These calculated values have been blurred a little, so none is exact.

We consider the GaAs/Ge(001) interface, for which the approximate HSE06 valence band offset of GaAs with respect to Ge is about -0.79 eV.
Note on the InAs/GaSb(001) interface: valence band offset of InAs with respect to GaSb with approximate r²SCAN is about -0.63 eV.
Approximate r²SCAN | the In₀.₅Al₀.₅As/In₀.₅Ga₀.₅As(001) interface | valence band offset of In₀.₅Al₀.₅As with respect to In₀.₅Ga₀.₅As | about -0.17 eV
For the valence band offset of In₀.₅Al₀.₅As with respect to In₀.₅Ga₀.₅As of the In₀.₅Al₀.₅As/In₀.₅Ga₀.₅As(001) interface, approximate r²SCAN yields about -0.11 eV.
